ML estimates for possibly hypothetical materials (not simulated directly):

With ML-r2SCAN meta-GGA, we obtain for PtNi$_{12}$Al$_3$ (P4/mmm) an estimated band gap of 0.00 eV. With ML-r2SCAN meta-GGA, we obtain for Cs$_5$Rb$_3$F$_8$ (R$\bar{3}$m) an estimated band gap of 6.04 eV. Calculations on MgAg6Ge2 (P42/mnm) with ML-r2SCAN meta-GGA yield an estimated band gap of 0.00 eV. Calculations on C$_{16}$H$_{14}$CaO$_8$ (C2/c) with ML-r2SCAN+rVV10 yield an estimated band gap of 3.21 eV. With ML-r2SCAN meta-GGA, we obtain for Ti$_3$VZn$_2$ (Cmmm) an estimated band gap of 0.00 eV. With ML-r2SCAN meta-GGA, we obtain for MnInF$_3$ (R3m) an estimated band gap of 2.35 eV. Calculations on YNi$_8$In$_3$ (R3m) with ML-r2SCAN meta-GGA yield an estimated band gap of 0.00 eV. With ML-optB86b-vdW, we obtain for Hf2S3 (C2/m) an estimated band gap of 0.00 eV.